Rough figures, taken from calculations and perturbed at random.

Estimated migration barrier in all three dimensions for Mg migration by the interstitial mechanism in InP (F-43m, zinc-blende, charge +2) (approximate HSE06 hybrid DFT): 0.8 eV.
Note that the approximate PBE0 metastable (-/2-) double acceptor level above the valence band for B on Be's site in wurtzite BeO (P63mc) is about 8.71 eV.
The predicted change in n-type Schottky barrier height for silicon contacted by amorphous Ti₀.₅₀Si₀.₅₀ (sample 25) with B in place of Si at site 1 of plane 3 (4 neighboring Si atoms), using approximate r2SCAN (Ansatz, unrelaxed), is 0.80 eV.
[approximate HSE06 hybrid DFT] The E_b (neutral defects, energy released on pairing) for a pair made of a vacant sulfur site and interstitial hydrogen in 2H-WS₂ (P6₃/mmc, hexagonal) is about 2.28 eV.
Checked the approximate HSE06 hybrid DFT E_b (neutral defects, energy released on pairing) for a pair made of a substitutional aluminum impurity and a substitutional nitrogen impurity in diamond-cubic Ge and got about 2.10 eV.
For a pair made of a carbon substitutional on oxygen and an yttrium substitutional on hafnium in ferroelectric orthorhombic HfO₂, approximate PBE0 gives the (+/0) donor level above the valence band as 3.53 eV.
The value we adopt for the approximate r2SCAN (VASP, relaxed) change in n-type Schottky barrier height of P in a void of the film (site 1, with 3 Ti and 3 Si as neighbours) at a contact of amorphous Ti0.50Si0.50 on Si, sample 23 is about 0.03 eV.
For a system consisting of diffusion of interstitial antimony in ZnGaInO₄ (P2/m, monoclinic, ordered crystalline, charge state +3) (remark: In r2SCAN a form with the displaced host atom further from the guest, or the host further rearranged, lies up to 0.3 eV below the lowest compact form), the approximate r2SCAN meta-GGA upper-bound migration barrier for 2D percolation within the (0 0 1) plane is about 1.6 eV.
If approximate HSE06 hybrid DFT is used for N on Ge's site next to a vacancy of Ge in diamond-cubic Ge (Fd-3m), the resulting (-/2-) double acceptor level below the conduction band is about -0.08 eV.
Approximate r2SCAN with HSE06 band edges | the ZrNi₂Ga/GaN(0001) interface (remark: this method failed its lab check) | E_c − E_F at the interface | 1.15 eV
Approximate HSE06 hybrid DFT predicts the conduction band lineup (In₀.₅Al₀.₅As measured from InP) for the In₀.₅Al₀.₅As/InP(001) heterojunction to be about 0.27 eV.
Result for Al for Si in plane 5 (site 1, with 2 Ge and 2 Si as neighbours) at a contact of amorphous Ti0.50(Si,Ge)0.50 on Si0.5Ge0.5, sample 2, approximate r2SCAN (VASP, relaxed, k points: 4) level, dopant segregation energy referenced to the bulk: about -0.1 eV.
Turning to vacancy-assisted diffusion of substitutional beryllium on aluminum sites in Al₂O₃ (C2/m, monoclinic, θ-phase, charge state -4) (remark: The guest and the vacancy have formal charges of one sign, so they may repel, and be kept together only by the definition), the approximate HSE06 hybrid DFT migration energy (E_m) parallel to [0 1 0] amounts to about 2.18 eV.
The short answer is that the approximate HSE06 hybrid DFT metastable (-/2-) double acceptor level below the conduction band for F on O's site next to a vacancy of Zr in HfZrO4 (Pc, an ordered alloy) (remark: F_O–v_Zr can rearrange into a lower defect) is about 3.78 eV.
Method: approximate HSE06 hybrid DFT; property: E_b (neutral defects, energy released on pairing); structure: a pair made of a tin substitutional on indium and a tellurium substitutional on arsenic in CuAu-I ordered In₀.₅Ga₀.₅As (P4̄m2, tetragonal, an ordered alloy); value: -0.01 eV.
